Rough figures, taken from calculations and perturbed at random.

We report the approximate HSE06 association energy for neutral defects (> 0 is attractive) for C on B's site next to S on N's site in BN (F-43m) (remark: C_B–S_N(0) can rearrange into a lower defect; C_B–S_N can rearrange into a lower defect) as 2.05 eV.
The approximate r²SCAN+rVV10 with HSE06 band edges value of the conduction-band offset (AgTcO4 minus Cu2ZnGeS4) for tetragonal AgTcO4(001) on tetragonal Cu2ZnGeS4(001) is -0.85 eV.
Next is the tin dopant replacing silicon at site 2 of atomic plane 3 (coordinated by 4 Si) at the interface between silicon and amorphous Mo0.33Si0.67, sample 2, where approximate HSE06 + spin-orbit coupling puts the ΔΦBn at about -0.02 eV.
Applied to WTeSe on PdSe2, approximate r²SCAN+rVV10 with HSE06 band edges gives the conduction-band offset (WTeSe minus PdSe2) as about -0.62 eV.
The value we adopt for the approximate r²SCAN (VASP, relaxed) segregation energy with respect to a bulk site of substitutional S on Ge site 4 (1 Ti and 4 Ge neighbors) in layer 2 of the a-Ti0.50Ge0.50/Ge interface (sample 1) is about -1.6 eV.
We report the approximate r²SCAN (Ansatz, on VASP's structure) ΔΦBn for substitutional B on Si site 1 (2 Ge and 2 Si neighbors) in layer 1 of the a-Ti0.33(Si,Ge)0.67/Si0.5Ge0.5 interface (sample 2) as 0.12 eV.
The predicted migration energy barrier along the [0 0 1] direction for B interstitial migration in monoclinic hafnia (P2_1/c, 3+ charge state), using approximate r2SCAN, is 0.42 eV.
Our approximate r2SCAN estimate of the E_rel (lowest found at r = 4.03 Å, q = 0, zero at the nearest pair) for C on N's site next to O on N's site in beta-Si3N4 (P63/m) is 0.54 eV.
The interface separation energy obtained with approximate r²SCAN+rVV10 for Fm-3m Ag(111) on I4/mcm CuAl2(110) is about 1.80 J m-2.
Within approximate r2SCAN, the migration energy barrier along the [0 1 0] direction for Si interstitial migration in θ-aluminum oxide (C2/m, neutral charge state) comes to 0.5 eV.
Question: For F interstitial migration in bixbyite indium(III) oxide (Ia-3, 1- charge state), what is the migration barrier for 3D diffusion in approximate r2SCAN? Answer: 2.1 eV.
We consider Al migration by the interstitial mechanism in GeO2 (P42/mnm, rutile, charge +3), for which the approximate HSE06 migration energy barrier along the [0 0 1] direction is 0.20 eV.
Q: What is the approximate r2SCAN segregation energy relative to bulk germanium for boron replacing germanium or silicon at the interface of Si0.5Ge0.5 grown on (001)-oriented germanium (areal density 1.55 × 10¹⁴ cm⁻²) (remark: the alloy is an ordered stand-in)? A: about 0.00 eV.
Approximate r2SCAN predicts the (2+/+) CTL above the VBM for H at an interstitial site next to a native O interstitial (H_i–O_i) in baddeleyite (zirconium dioxide) to be -0.09 eV.
The approximate HSE06 result for the association energy for neutral defects (> 0 is attractive) of Ag on Zn's site next to Cl on S's site in zinc-blende ZnS (F-43m) is about 3.1 eV.
The value we adopt for the approximate HSE06 (VASP, unrelaxed, k points: 4) segregation energy with respect to a bulk site of P substituting for Si on the film side of the interface between Si and amorphous Ti0.50Si0.50 (sample 8, site 2, coordinated by 2 Ti and 4 Si) is about -0.1 eV.
Based on approximate PBE0, the (2+/+) CTL above the VBM for Al substituting for Ga next to a native O interstitial (Al_Ga–O_i) in monoclinic IGZO (InGaZnO4) (P2/m, long-range-ordered alloy) is estimated at about 1.03 eV.
